Estimates for ideal, clean interfaces

cuprous ferrite (01-12)/lanthanum fluoride selenide (10-10) interface / ML-r2SCAN+rVV10 / work of separation 0.77 J/m²
dysprosium dihydride (111)/tetragonal molybdenum dioxide (101) interface / ML-r2SCAN+rVV10 / work of separation 2.6 J/m²
SrHg(111)/tungsten diselenide (0001) interface / ML-r2SCAN+rVV10 (remark: this method failed a lab check: work of separation) / work of separation 0.83 J/m²
silver(110)/scandium trialuminide (100) interface / ML-r2SCAN+rVV10 / work of separation 2.16 J/m²
sodium(100)/ruthenium(10-10) interface / ML-r2SCAN+rVV10 / work of separation 1.8 J/m²
ScPd3(111)/NbRh3(111) interface / ML-r2SCAN+rVV10 / work of separation 4.65 J/m²
PdCoO2(01-12)/tantalum triselenide (001) interface / ML-r2SCAN+rVV10 / work of separation 0.63 J/m²
P63/mmc Os(10-10) on Cmcm ZrSi2(001) / ML-r2SCAN+rVV10 / work of separation 4.43 J/m²